* triclinic NaSc9Ta4NS25 (001) (space group P1, No. 1): ML-r2SCAN surface energy 0.21 J/m2
* monoclinic Ga2Ti2O7 (space group P2/m, No. 10): ML-HSE06 static dielectric constant 26.1
* amorphous Hf24.4Sr18.4O37.2N20: ML-r2SCAN+rVV10 (remark: a learned potential made the glass) formation energy -2.79 eV/atom
* LuZnGaO5 (space group Cm): ML-r2SCAN+U mean electron effective mass 0.63 m_e
* amorphous tungsten-arsenic-tellurium-selenium (11 at.% W, 37 at.% As, 24 at.% Te and 28 at.% Se): ML-r2SCAN (remark: a learned potential made the glass) static dielectric constant 16.1
* tetragonal NaCd2GaS4 (space group I-42m, No. 121): ML-HSEsol (remark: without LO-TO splitting) highest zone-center phonon frequency 350 cm-1
* rhombohedral Sc2Al3Si (0001) (space group R-3m, No. 166): ML-r2SCAN work function 3.41 eV
* amorphous Mg50Al43Ti7 oxide: an ML model of a learned potential density 2.99 g/cm³
* hexagonal Ba3NiSb2O9 (11-20) (space group P63/mmc, No. 194), from the bulk band edges: ML-HSE06 ionization energy 7.13 eV
* Cu(111) on AlF3(01−12) (rhombohedral trifluoride structure): ML-r2SCAN+rVV10 with HSE06 band edges electron barrier 2.03 eV
* amorphous (Ti0.57Zr0.43)O2: ML-r2SCAN with HSE06's shift (remark: a learned potential made the glass; this method failed a lab check) estimated Tauc gap 4.17 eV
* cubic Fr2KLuI6 (space group Fm-3m, No. 225): ML-evGW0 estimated band gap 6.16 eV